Rough figures, taken from calculations and perturbed at random

- monoclinic HfO$_{2}$, vacancy-nitrogen pair (V$_{O}$–N$_{O}$): approximate HSE (remark: N_O–v_O(+6) may not be converged) binding energy (N$_{O}^{4+}$ + V$_{O}^{2+}$ -> (N$_{O}$-V$_{O}$)$^{6+}$, positive means attraction) -0.85 eV